ML-estimated second-order elastic constant C44 of Y4AlZn is 34 GPa at RT.
ML-estimated second-order elastic constant C44 of Hf2Co is 60 GPa at RT.
ML-estimated second-order elastic constant C44 of Ho3Al3RhGe2 is 90 GPa at RT.
ML-estimated second-order elastic constant C44 of BiP is 14 GPa at RT.
ML-estimated second-order elastic constant C44 of Al0.09Sc0.91N is 140 GPa at RT.